compound  space group  method  spin-orbit-induced spin splitting in the valence band [meV]
Hg4NaKCs4F14  I4/mmm, #139  ML-r2SCAN+SOC  0.00
ScIBr2  R-3m, #166  ML-r2SCAN+SOC  0.00
Ba2(CN2)I2  C2/m  ML-r2SCAN+SOC  0.00
Al2Gd2Rb2O7  P-3m1, #164  ML-r2SCAN+SOC  0.00